Machine-learning estimates, not calculations

Calculations on diffusion of interstitial N in carborundum (SiC) [F-43m] (3C, triply positive) with ML-estimated r²SCAN yield a migration barrier of 2.47 eV. Calculations on vacancy-mediated Ta diffusion on the Al sublattice in aluminum(III) oxide (Al2O3) [C2/m] (θ-phase, singly negative) with ML-HSE06 yield a migration barrier of 2.81 eV. With ML-predicted r²SCAN, we obtain for vacancy-mediated Nb diffusion on the Zr sublattice in zirconium(IV) oxide (ZrO2) [P42/nmc] (tetragonal, triply negative) a migration barrier of 3.37 eV. With ML-HSE06, we obtain for diffusion of interstitial Cr in hafnium(IV) oxide (HfO2) [P21/c] (monoclinic, singly positive) a migration barrier of 2.95 eV. Calculations on diffusion of interstitial Pd in zirconium(IV) silicate (ZrSiO4) [I41/amd] (zircon-type, doubly positive) with ML-estimated HSE06 yield a migration barrier of 0.77 eV. With estimated HSE06, we obtain for diffusion of interstitial Be in tin(II) oxide (SnO) [P4/nmm] (tetragonal, doubly positive) a migration barrier of 0.76 eV. Calculations on vacancy-mediated Be diffusion on the Cu sublattice in copper (Cu) [Fm-3m] (fcc) with ML-estimated r²SCAN yield a migration barrier of 0.74 eV. Calculations on diffusion of interstitial Br in lanthanum sesquioxide (La2O3) [P-3m1] (hexagonal, singly negative) with surrogate r²SCAN yield a migration barrier of 0.9 eV. Calculations on diffusion of interstitial Pt in boron monoarsenide (BAs) [F-43m] (zinc-blende, net charge 0) with surrogate r²SCAN yield a migration barrier of 1.18 eV. Calculations on diffusion of interstitial Cd in scandium sesquioxide (Sc2O3) [Ia-3] (bixbyite, doubly positive) with ML-r²SCAN yield a migration barrier of 1.33 eV. With ML-predicted r²SCAN, we obtain for vacancy-mediated Br diffusion on the Te sublattice in cadmium(II) telluride (CdTe) [F-43m] (zinc-blende, singly positive) a migration barrier of 1.56 eV. With ML-HSE06, we obtain for diffusion of interstitial Cu in elemental silicon (Si) [Fd-3m] (diamond-cubic, doubly positive) a migration barrier of 0.34 eV. With ML-HSE06, we obtain for Cl migration by the interstitial mechanism in TiO2 [I41/amd] (anatase, charge +3) a migration barrier of 1.46 eV. Calculations on W migration by the interstitial mechanism in Ga2O3 [C2/m] (β-phase, charge +2) with ML-estimated r²SCAN yield a migration barrier of 1.19 eV. With estimated r²SCAN, we obtain for diffusion of interstitial As in germanium(IV) oxide (GeO2) [P42/mnm] (rutile, net charge +5) a migration barrier of 1.29 eV. With ML-estimated HSE06, we obtain for diffusion of interstitial Hf in tungsten(IV) selenide (WSe2) [P63/mmc] (bulk 2H, net charge 0) a migration barrier of 1.82 eV.